Estimated by a model fitted to DFT

When MAX-phase Zr$_2$InN(0001) on top of orthorhombic CrB(010) is calculated with ML-r²SCAN+rVV10, the interface separation energy is 5.14 J/m2.
When CaO(110) (rock salt type) covered by Cu(111) is calculated with ML-r²SCAN+rVV10 (remark: this method failed a lab check: a work of adhesion's change between two substrates), the work of interfacial separation per unit area is 1.42 J/m2.